Neural-network predictions for possibly hypothetical materials (not first-principles results).

ML-r2SCAN+rVV10 predicts that tetragonal Sr2LaAl3Sn2O12 (I4_1/acd, No. 142) has an effective mass of electrons of 0.44 m0.

ML-r2SCAN+rVV10 predicts that triclinic ScAgSnTe2Se2 (P-1, No. 2) has an effective mass of electrons of 0.50 m0.

ML-r2SCAN predicts that triclinic CaSrLaMoO6 (P1, No. 1) has an effective mass of electrons of 2.73 m0.

ML-r2SCAN predicts that rhombohedral SrGa2O(BO3)2 (R32, No. 155) has an effective mass of electrons of 0.53 m0.

ML-r2SCAN+rVV10 gives triclinic ZnGa2HfS6 (P-1, No. 2) an effective mass of electrons of 0.61 m0.

ML-r2SCAN+U gives rhombohedral Sr6EuCr(AlO3)6 (R-3, No. 148) an effective mass of electrons of 27.4 m0.

ML-r2SCAN+U gives triclinic BaMg3MnV3O12 (P1, No. 1) an effective mass of electrons of 14.1 m0.

ML-r2SCAN+rVV10 gives triclinic TaAgC2N7F4 (P-1, No. 2) an effective mass of electrons of 8.5 m0.